Surrogate-model predictions

| compound | system | functional | complex binding energy for total charge -2 [eV] |
|---|---|---|---|
| monoclinic HfO2 | 1NN complex of an extra Fe atom between lattice sites with S substituting for O | estimated HSE06 | 0.78 |